AlIn2Sb3 in I-4m2, tetragonal, Si on the Al site (Si_Al), growth conditions giving the lowest defect formation energy; ML-r2SCAN+rVV10 with HSE06 band edges (remark: further charges may be stable); defect formation energy E^f for a mid-gap Fermi level 0.8 eV
BaB2Se6 in Cmce, orthorhombic, P on the Se site (P_Se), growth conditions giving the lowest defect formation energy; ML-r2SCAN with HSE06 band edges (remark: further charges may be stable); defect formation energy E^f for a mid-gap Fermi level 1.6 eV